Estimates for ideal, clean interfaces

Within ML-estimated r2SCAN+rVV10, the iridium (111)/anti-anatase-structured dimolybdenum nitride (100) interface (remark: this method has passed no lab check, and failed one on pairs that react) is found to have a work of separation of 4.23 J/m².
the CsCuO (010) [Cmcm]/sodium telluride (111) [Fm-3m] interface was studied in ML-estimated r2SCAN+rVV10, where its work of separation equals 0.4 J/m².
the Pd<sub>3</sub>Te<sub>2</sub> (010) [Cmcm]/CoPt (100) [P4/mmm] interface was studied in ML-estimated r2SCAN+rVV10, where its work of separation equals 3.28 J/m².
Fd-3m LaPt2(110) on I41/amd MoB(001) was studied in ML-estimated r2SCAN+rVV10, where its work of separation equals 3.23 J/m².
Within ML-estimated r2SCAN+rVV10, Fm-3m Ir(100) on C2/c Ba2ZnO3(001) (remark: this method failed a lab check: work of separation) is found to have a work of separation of 1.56 J/m².
Within ML-estimated r2SCAN+rVV10, the YbPd (110) [Pm-3m]/barium tungstate (001) [I4<sub>1</sub>/a] interface (remark: this method failed a lab check: work of separation) is found to have a work of separation of 0.95 J/m².
Fm-3m Ir(100) on Pnma ThS2(100) was studied in ML-estimated r2SCAN+rVV10 (remark: this method failed a lab check: work of separation), where its work of separation equals 2.42 J/m².
the nickel monosilicide (001) [Pnma]/niobium monoboride (001) [Cmcm] interface was studied in ML-estimated r2SCAN+rVV10, where its work of separation equals 3.99 J/m².